Estimates, from a fitted model

# ML-estimated Debye temperature Θ_D [K]; ML-estimated polycrystalline bulk modulus [gigapascals]; ML-estimated highest zone-centre phonon frequency [cm-1]
B1.9306Te0.0394Ti 1139 240 899
F2 157 4.0 1108
Mn0.9Cr0.1Sn 300 70 240
NbPbSe2 162 62 259
CoTe9 161 27 194
Lu2InNi2 243 90 232
Ba2CaPbO6 348 100 675
Mn2Co2O5 (Pbcm) 491 170 664